These calculated values have been blurred a little, so none is exact.

This section concerns bromine interstitial migration in bulk 2H-WSe2 (q=-1) (remark: r2SCAN's barrier changed by -0.36 eV from the smaller supercell to the larger, so it may not be converged in the cell's size), whose ΔE_m for migration in the (0 0 1) plane in approximate hybrid DFT (HSE06) is about 1.72 eV.
Turning to a TbZn(110)/La2Zr2O7(110) Schottky contact (remark: this method failed a lab check: a barrier's change between two metals on one substrate; 4f levels left out), the approximate r²SCAN+rVV10 with HSE06 band edges Φ_Bp amounts to 4.66 eV.
For reference, the approximate hybrid DFT (HSE06) highest TS energy among impurity hops for diffusion of silicon-site gallium via silicon vacancies in 4H-SiC (q=-1, unpaired electrons: 2) is 4.20 eV.
The ΔE_seg (GaAs bulk → interface) that approximate DFT (r2SCAN) assigns to the In0.25Ga0.75As/GaAs(001) heterojunction with an interfacial Sb_As defect (sheet concentration of 1.56×10¹⁴ atoms/cm²) is 0.00 eV.
Approximate hybrid DFT (HSE06) binding energy (positive means attraction) for neutral defects for C on O's site next to Ga on Al's site in alpha-Al2O3 (R-3c): 0.28 eV.
The approximate r²SCAN with HSE06 band edges functional places the Φ_Bp for AlAs(001) contacted by Ti (remark: this method failed a lab check: a barrier's change between two contacts on one III–V crystal; this method failed a lab check: a barrier's change between two nitrides or other such compounds on Si or Ge) at about 1.1 eV.
Evaluating the lowest energy found relative to the nearest-neighbour configuration for defects 3.23 Å apart in charge state +1 for the F_{N}-Ca_{Ga} complex in wurtzite GaN with approximate DFT (r2SCAN) gives 0.9 eV.
Here the lowest energy found relative to the nearest-neighbour configuration for defects 4.54 Å apart in charge state +1 for the S_{N}-Al_{Ga} complex in wurtzite GaN (P63mc) is given by approximate DFT (r2SCAN) as about 0.00 eV.
The approximate DFT (r2SCAN) value of the E_f^vac for diffusion of tantalum-site molybdenum via tantalum vacancies in bcc Ta is about 3.16 eV.
Evaluating the binding energy (positive means attraction) for Y_{Ca}^+1 + Vac_{F}^+1 -> (Y_{Ca}–Vac_{F})^+2 for the Vac_{F}-Y_{Ca} complex in alpha-CaF2 with approximate hybrid DFT (HSE06) gives about -0.6 eV.
Note on a Rh(110)/MgTe(11-20) Schottky contact (remark: this method failed a lab check: a barrier's change between two metals on one substrate): Φ_Bn with approximate r²SCAN+rVV10 with HSE06 band edges is 1.2 eV.
At the approximate hybrid DFT (HSE06) level, the (+5/+6) level's depth below the conduction band minimum for the H_{i}-N_{O} complex in monoclinic ZrO2 (P21/c) (remark: N_O–H_i(+6) may not be converged; N_O–H_i(+5) may not be converged) is about 4.42 eV.
For the segregation energy E_seg from the bulk of the B dopant occupying Si site 2 in plane 2 of an amorphous Ti0.50Si0.50 contact to Si (1 Ti and 4 Si nearest neighbors, sample 26), approximate r²SCAN (VASP, unrelaxed, k points: 2) yields about -1.01 eV.
Entry for crystalline HfTiN2 on amorphous ZrO2 with 4.5 O/nm² between them (remark: a learned potential made the glass): approximate DFT (r2SCAN) work of adhesion W_ad for rigid separation = about 5.3 J m-2.
Applied to InP(110) covered by BaAgP(10-10), approximate r²SCAN+rVV10 with HSE06 band edges gives the ΔE_v (BaAgP relative to InP) as 0.81 eV.
